Estimates from a network trained on simulations for known or invented materials (not calculations).

compound, space group, case, functional, remark, result
amorphous Ga50Al25Zr25 oxide, -, -, ML-r²SCAN+rVV10, a learned potential made the glass, gravimetric density 4.79 g/cm3
orthorhombic Ag₂HgSI₂, Cmc2₁, "interchange of one Ag atom and one S atom, charge: 0", ML-r²SCAN+rVV10, -, site-exchange energy for two neighboring atoms 2.05 eV
monoclinic Tl₃Sr₂YO₈ (thallium strontium yttrium oxide), P2₁/m, (110) face, ML-r²SCAN, -, ΔE_H* (r2SCAN) -1.40 eV
tetragonal CsGdOs₄Mn₂As₂, P4/mmm, -, ML-r²SCAN, -, shear modulus 41.5 GPa
monoclinic ZrSnW₂N₆ (zirconium tin tungsten nitride), P2₁/c, temperature: 300, ML-r²SCAN, -, direction-averaged phonon thermal conductivity of the isotopically pure crystal at room temperature from the Boltzmann transport equation with r2SCAN 4.4 W/(m K)
crystalline ZrC on amorphous ZrO2 with 2 O/nm² between them, -, -, ML-r²SCAN, a learned potential made the glass, work per unit area to separate the interface without relaxation 4.15 J m⁻²
Rh(001) on MoSi2(001) (molybdenum disilicide structure), -, -, ML-r²SCAN+rVV10, this method failed a lab check, work of interfacial separation per unit area 5.43 J m⁻²
CdGa4As4Se, R3m, "(11-20) surface, from the bulk band edges", ML-r²SCAN+rVV10, -, VBM depth below vacuum 5.17 eV